Surrogate-model predictions

P6/mmm LaZn5(10-10) on P2/c GdTaO4(001)
functional: estimated r2SCAN+rVV10
remark: this method failed a lab check: work of separation
W_sep: 1.48 J m-2

F-43m CdS(110) on P4/nmm LaCuOSe(102)
functional: estimated r2SCAN+rVV10
W_sep: 0.75 J m-2

tetragonal RuO2(100)/tetragonal In(110) interface
functional: estimated r2SCAN+rVV10
W_sep: 1.82 J m-2

Fm-3m PtIn2(110) on Fm-3m PbTe(100)
functional: estimated r2SCAN+rVV10
remark: this method failed a lab check: work of separation
W_sep: 0.83 J m-2

orthorhombic HfSi2(021)/tetragonal Pt2Si(112) interface
functional: estimated r2SCAN+rVV10
W_sep: 2.84 J m-2

hexagonal K3Bi(10-10)/orthorhombic TcP3(100) interface
functional: estimated r2SCAN+rVV10
W_sep: 0.68 J m-2

P63/mmc Mg(0001) on P-3m1 TiS2(0001)
functional: estimated r2SCAN+rVV10
remark: this method failed a lab check: work of separation
W_sep: 1.21 J m-2

orthorhombic CuTe(001)/trigonal Ti6O(0001) interface
functional: estimated r2SCAN+rVV10
W_sep: 2.27 J m-2

tetragonal Sr4P2O(001)/cubic BaTe(100) interface
functional: estimated r2SCAN+rVV10
W_sep: 0.99 J m-2

tetragonal Mo2B(001)/cubic AlAs(100) interface
functional: estimated r2SCAN+rVV10
remark: this method failed a lab check: work of separation
W_sep: 3.72 J m-2

tetragonal TaO2(100)/cubic Rh2P(111) interface
functional: estimated r2SCAN+rVV10
W_sep: 1.27 J m-2

hexagonal ZrTe(10-10)/orthorhombic Gd3GaO6(110) interface
functional: estimated r2SCAN+rVV10
remark: this method failed a lab check: work of separation
W_sep: 0.39 J m-2

cubic YNiSb(100)/tetragonal MgF2(110) interface
functional: estimated r2SCAN+rVV10
W_sep: 0.76 J m-2

cubic YPt3(100)/hexagonal MoP(0001) interface
functional: estimated r2SCAN+rVV10
W_sep: 5.24 J m-2

cubic Pd(100)/tetragonal Pb2ZrTiO6(110) [perovskite (100)] interface
functional: estimated r2SCAN+rVV10
remark: this method failed a lab check: work of separation
W_sep: 1.44 J m-2

C2/m Lu2Si2O7(010) on Fddd RuGa2(010)
functional: estimated r2SCAN+rVV10
W_sep: 1.11 J m-2